Estimates from a network trained on simulations for real and hypothetical materials (not first-principles results):

With ML-r2SCAN meta-GGA, we obtain for orthorhombic LaNi2Bi2(151) in Cmcm, orthorhombic a ΔE_H2O* (r2SCAN) of -0.77 eV. With ML-RPBE, we obtain for hexagonal CuAu2(11-20) in P6/mmm, hexagonal a ΔE_N (RPBE) of 2.07 eV. With ML-RPBE, we obtain for rhombohedral AgLuO2(10-14) in R-3m, rhombohedral a ΔE_H (RPBE) of 0.16 eV. With an ML model of the study of adsorption in HSE06 (starting from r2SCAN+rVV10's structures), we obtain for orthorhombic Ca3GaAs3(100) in Pnma, orthorhombic a DFT-HSE06 adsorption energy of atomic oxygen of 0.27 eV. With ML-RPBE, we obtain for tetragonal Sc5Ge3(213) in I4/mcm, tetragonal a CO adsorption energy using the revised PBE functional of Hammer, Hansen and Nørskov of -2.63 eV. Calculations on monoclinic CuAuSe(110) in C2/m, monoclinic with an ML model of the study of adsorption in HSE06 (starting from r2SCAN's structures) yield a DFT-HSE06 adsorption energy of atomic sulfur of 0.62 eV. Calculations on monoclinic Ho7Cu18Ni17Ge2(021) in C2/c, monoclinic with an ML model of the study of adsorption in HSE06+D4 (starting from r2SCAN's structures) yield a ΔE_ads(H2O) at the HSE06-D4 level of -1.01 eV. With an ML model of the study of adsorption in HSE06 (starting from r2SCAN's structures), we obtain for monoclinic Ba4SrCa(111) in P2/m, monoclinic a DFT-HSE06 adsorption energy of atomic hydrogen of -0.74 eV. With ML-RPBE, we obtain for rhombohedral K4CeU3S8(11-20) in R-3m, rhombohedral a ΔE_Cl (RPBE) of -1.96 eV. With ML-RPBE, we obtain for the (130) surface of PdAuRh in Cmcm an OH adsorption energy using the revised PBE functional of Hammer, Hansen and Nørskov of 0.64 eV. With ML-RPBE, we obtain for the (001) surface of V5AsZn2 in I4/mcm a ΔE_H (RPBE) of -0.92 eV. Calculations on hexagonal YCo3Cu2(20-21) in P6/mmm, hexagonal with ML-RPBE yield a ΔE_H (RPBE) of -0.65 eV. With ML-RPBE, we obtain for the (010) surface of Sc2Ti2AlO3 in Cmmm a ΔE_N (RPBE) of -1.10 eV. With ML-RPBE, we obtain for monoclinic Cu6Sn5(112) a CO adsorption energy using the revised PBE functional of Hammer, Hansen and Nørskov of -0.53 eV. With an ML model of the study of adsorption in HSE06 (starting from r2SCAN's structures), we obtain for orthorhombic Y2Zn3(010) in Cmcm, orthorhombic a DFT-HSE06 adsorption energy of atomic sulfur of -3.08 eV. Calculations on the (102) surface of Ta3In2NiW2 in Amm2 with ML-RPBE yield a CO adsorption energy using the revised PBE functional of Hammer, Hansen and Nørskov of -2.01 eV.